Surrogate-model predictions

ML-HSE06 gives Ti on interstitial sites in the +1 charge state in WSe2 (P63/mmc) (bulk 2H) a migration barrier of 1.62 eV. ML-predicted HSE06 gives a complex of P on the Hf site and Si at a Hf site in monoclinic HfO2 (P21/c) (remark: shallow levels aren't counted) a transition level below conduction band (-4/-5) of 0.17 eV. estimated HSE06 predicts that Cu substituting for Ga with the Zr-on-Ga substitution as its nearest neighbour in cubic GaAs has a charge-conserving binding energy for Cu_Ga(-2) + Zr_Ga(+1) → Cu_Ga–Zr_Ga(-1) of 0.64 eV. estimated HSE06 gives Se replacing a N atom paired with a Fe interstitial in β-Si3N4 an energy lowering upon pairing, Se_N(-1) + Fe_i(0) → Se_N–Fe_i(-1) of 0.96 eV. ML-predicted HSE06 predicts that the Ca-on-Zn substitution paired with the C_Zn substitutional defect at nearest-neighbour distance in cubic ZnS has a complex binding energy, C_Zn(+2) + Ca_Zn(0) → C_Zn–Ca_Zn(+2) of 0.45 eV. surrogate HSE06 predicts that O at an interstitial site and Sr at a site normally held by Hf side by side in Hf0.5Zr0.5O2 in hafnia's polar orthorhombic form, with Hf and Zr in alternate (001) planes has a binding energy associated with Sr_Hf(-2) + O_i(-2) → Sr_Hf–O_i(-4) of 0.18 eV. ML-estimated HSE06 gives a N_i interstitial beside Se replacing an O atom in rutile (TiO2) a pair binding energy (Se_O(+2) + N_i(+2) → Se_O–N_i(+4)) of 0.14 eV. estimated HSE06 predicts that the Cd_Si-F_i complex in α-quartz SiO2 (P3221) has an energy gain upon Cd_Si(-1) + F_i(0) → Cd_Si–F_i(-1) of 1.62 eV.